Estimated by a model fitted to DFT

Fddd TiSi2(111) on I41md TaAs(103) was studied in ML-predicted r2SCAN+rVV10, where its work of separation equals 1.7 J m-2.
P63/mcm Sc5Si3(0001) on P-3m1 Ni2In3(0001) was studied in ML-predicted r2SCAN+rVV10, where its work of separation equals 2.9 J m-2.
Within ML-predicted r2SCAN+rVV10, Pm-3m HoRh(110) on Pnma LaLuO3(100) (remark: this method failed a lab check: work of separation) is found to have a work of separation of 1.9 J m-2.
the Pna2_1 ZnSiN2 (010)/R-3c TeO3 (01-12) interface was studied in ML-predicted r2SCAN+rVV10, where its work of separation equals 3.2 J m-2.
Fm-3m Co2MnAl(100) on P6/mmm LaZn5(0001) was studied in ML-predicted r2SCAN+rVV10, where its work of separation equals 3.4 J m-2.
Fm-3m RbF(100) on Pnma SrHfO3(001) was studied in ML-predicted r2SCAN+rVV10, where its work of separation equals 0.5 J m-2.
the Pm-3m MgPd (100)/P4_2/mnm MoO2 (001) interface was studied in ML-predicted r2SCAN+rVV10, where its work of separation equals 2.1 J m-2.
the Fm-3m ThP (100)/P6_3/mmc Ho (10-11) interface was studied in ML-predicted r2SCAN+rVV10, where its work of separation equals 1.9 J m-2.
Within ML-predicted r2SCAN+rVV10, the C2/c SnNb2O6 (001)/P4_2/mnm MnF2 (101) interface is found to have a work of separation of 1 J m-2.
the C2/c NdNbO4 (22-1)/R-3m Th3N4 (0001) interface was studied in ML-predicted r2SCAN+rVV10, where its work of separation equals 1.9 J m-2.
Within ML-predicted r2SCAN+rVV10, the Pa-3 PdSb2 (100)/I4/mmm Ca4As2O (001) interface (remark: this method failed a lab check: work of separation) is found to have a work of separation of 1.1 J m-2.
Within ML-predicted r2SCAN+rVV10, the Pnma PtSi (100)/P3_121 Te (10-10) interface (remark: this method failed a lab check: work of separation) is found to have a work of separation of 1.5 J m-2.
the Cmc2_1 Cs2S3 (110)/R-3m KHoS2 (0001) interface was studied in ML-predicted r2SCAN+rVV10, where its work of separation equals 0.5 J m-2.
a Sr (001) coating on MgGa2O4 (001) (spinel type) was studied in ML-predicted r2SCAN+rVV10 (remark: this method failed a lab check: a work of adhesion's change between two substrates), where its work of separation equals 1.2 J m-2.
the P-3m1 Co2AlSi2 (01-11)/R-3m YOF (0001) interface was studied in ML-predicted r2SCAN+rVV10 (remark: this method failed a lab check: work of separation), where its work of separation equals 0.5 J m-2.
a TiN (001) coating on V-terminated V3Si (111) (A15 type) was studied in ML-predicted r2SCAN+rVV10 (remark: this method has passed no lab check, and failed one on pairs that react), where its work of separation equals 3 J m-2.
the P6_3/mmc Ta2AlC (0001)/I-42d CuInS2 (101) interface was studied in ML-predicted r2SCAN+rVV10 (remark: this method failed a lab check: work of separation), where its work of separation equals 3.4 J m-2.
Within ML-predicted r2SCAN+rVV10, Au(111) on MgWO4(−111) (wolframite structure) (remark: this method failed a lab check: a work of adhesion's change between two substrates) is found to have a work of separation of 0.5 J m-2.
Within ML-predicted r2SCAN+rVV10, the P-3m1 CaMg2As2 (0001)/F-43m SiGe (110) interface is found to have a work of separation of 1 J m-2.
Within ML-predicted r2SCAN+rVV10, the R-3m Ti8C5 (01-12)/I-42d ZnSnSb2 (100) interface (remark: this method failed a lab check: work of separation) is found to have a work of separation of 1.9 J m-2.
the Fm-3m TbAs (100)/Pm-3n Nb3Au (100) interface was studied in ML-predicted r2SCAN+rVV10, where its work of separation equals 2.3 J m-2.
Within ML-predicted r2SCAN+rVV10, P63/mmc ZrNi3(0001) on Imma BaAg2(011) is found to have a work of separation of 2.1 J m-2.
the P4_2/mnm MgF2 (101)/P6_3mc BeO (0001)A interface was studied in ML-predicted r2SCAN+rVV10, where its work of separation equals 2 J m-2.
the P6_3/mcm Ti5Si3 (0001)/P6_3/mmc PdTe (0001) interface was studied in ML-predicted r2SCAN+rVV10, where its work of separation equals 4.2 J m-2.